# Neural-network predictions for materials that may not exist

Y3PdSn2Al3 (space group No. 189)
functional: ML-r²SCAN
absorptive part of the interband relative permittivity at 3 eV: 17

ErNi3GaB (space group P6/mmm)
functional: ML-r²SCAN
absorptive part of the interband relative permittivity at 3 eV: 10

Au2HfRu2 (space group No. 65)
functional: ML-r²SCAN
absorptive part of the interband relative permittivity at 3 eV: 19

Ge2SeTe4 (space group No. 12)
functional: ML-r2SCAN+rVV10
absorptive part of the interband relative permittivity at 3 eV: 16

Hf7Mg9ZrPt2 (space group Fmmm)
functional: ML-r²SCAN
absorptive part of the interband relative permittivity at 3 eV: 12

Ag4Au4Sb (space group I4/mmm)
functional: ML-r²SCAN
absorptive part of the interband relative permittivity at 3 eV: 7.4

Ba6InBi (space group Pm-3)
functional: ML-r²SCAN
absorptive part of the interband relative permittivity at 3 eV: 6.6

Pd5AuAl6 (space group No. 65)
functional: ML-r²SCAN
absorptive part of the interband relative permittivity at 3 eV: 11

Ti3CuAu2 (space group No. 129)
functional: ML-r²SCAN
absorptive part of the interband relative permittivity at 3 eV: 12

Sr2AgAl3 (space group Cm)
functional: ML-r²SCAN
absorptive part of the interband relative permittivity at 3 eV: 11

MgInAu6 (space group No. 123)
functional: ML-r²SCAN
absorptive part of the interband relative permittivity at 3 eV: 8

Ac5Sn4 (space group No. 64)
functional: ML-r²SCAN
absorptive part of the interband relative permittivity at 3 eV: 13